Estimates, from a fitted model

compound | ML-estimated bulk modulus [gigapascals]
Gd0.75La0.25H2.9, 74
MnSiO4, 80
MnAs2O4, 44
KNaLi2P2O7 (P-1), 42
CsFe4EuSb4 (P4/mmm), 39
EuGa6, 55
Ge0.4Sn0.6O2, 220
TiGe1.49Al0.51, 120